| Compound | Space group | Method | Electron effective mass [electron masses] |
|---|---|---|---|
| La2MnRhO6 | C2/m | ML-r²SCAN+U | 1.5 |
| calcium thiosilicate | Pm | ML-r²SCAN+rVV10 | 1.0 |
| Tl2S3 | Cc | ML-r²SCAN+rVV10 | 0.4 |
| Cr15 O88 Se1 Ta16 | R3m | ML-r²SCAN+rVV10 | 4 |
| MgMn2(PO4)2 | C2/c | ML-r²SCAN | 0.5 |
| Ba2 Ca2 O16 Re3 Tc3 | C2/m | ML-r²SCAN | 3 |
| CsLiThSe3 | P21/m | ML-r²SCAN+rVV10 | 1.0 |
| stannite copper cadmium germanium sulfide | - | ML-r²SCAN | 0.15 |
| H3 Na1 Zn1 | Cm | ML-r²SCAN | 0.5 |
| Hg2 Rb2 Se1 Te2 | C2/m | ML-r²SCAN+rVV10 | 0.23 |
| Ca1 O4 Sn3 | Pm | ML-r²SCAN+rVV10 | 0.5 |
| H1 K1 Se1 | P2_1/m | ML-r²SCAN+rVV10 | 0.4 |
| Br5 Cd6 Cs1 Se4 | P-1 | ML-r²SCAN+rVV10 | 0.26 |
| C11H6ClIrO4S | P-1 | ML-r²SCAN+rVV10 | 5 |
| Bi1 F5 Sn1 | Pc | ML-r²SCAN+rVV10 | 1.1 |
| BaSrSnSe4 | Ama2 | ML-r²SCAN+rVV10 | 0.6 |
| Sr3GeSb4SeS9 | P63 | ML-r²SCAN+rVV10 | 0.6 |
| Na2SrGeS4 | I-42m | ML-r²SCAN, without spin-orbit coupling, over all directions | 0.5 |
| Be2(BO3)(NO3) | Pma2 | ML-r²SCAN | 6 |
| KBeP | Pnma | ML-r²SCAN | 1.1 |
| Ge2 Mg1 O6 Sr1 | C2/c | ML-r²SCAN | 0.4 |
| Na1 O8 P3 | P-3 | ML-r²SCAN | 0.6 |
| Ba3 Co10 Ga10 O55 Sr2 | P2/m | ML-r²SCAN+U | 14 |
| C26H20N2 | C2 | ML-HSE06 with spin-orbit coupling where it matters, over all directions | 4 |
| Ra2 S5 Sc1 Y1 | Cmc2_1 | ML-r²SCAN+rVV10 | 0.6 |
| H10 N4 Se2 Si8 | C2/c | ML-r²SCAN+rVV10 | 1.2 |
| K4 La1 Np3 Te8 | R-3m | ML-r²SCAN+rVV10 | 0.5 |
| Ag2ZrGeS4 | P2/m | ML-r²SCAN | 0.5 |
| Ge4 La4 N6 O5 | P2_13 | ML-r²SCAN | 0.7 |
| YCu8Mn7O16 | P-31m | ML-r²SCAN+U | 1.1 |
| As1 Bi1 O6 Ti1 | P312 | ML-r²SCAN | 0.8 |
| NaBa3Ac3Si6O20 | Ama2 | ML-r²SCAN | 0.5 |